Approximate values from a learned model (not simulated directly)

Compound  Method  Valence offset (film less substrate) [eV]
P2₁3 OsSi (110)/Imma Zn₂SnO₄ (010) [spinel (110)] heterojunction  ML-r2SCAN+rVV10 with HSE06 band edges  2.61
P2₁2₁2₁ ZnO₂H₂ (001)/P3̄m1 Mg₃Nb₆O₁₁ (101̄0) heterojunction  ML-r2SCAN+rVV10 with HSE06 band edges  -3.63
Fm3̄m RbCl (100)/I4/mmm Ba₂ZrO₄ (001) heterojunction, coincidence cell 2  ML-r2SCAN+rVV10 with HSE06 band edges  -2.16
Fd-3m Lu2Sn2O7(110) on R-3c Al2O3(11-23)  ML-r2SCAN+rVV10 with HSE06 band edges  -0.04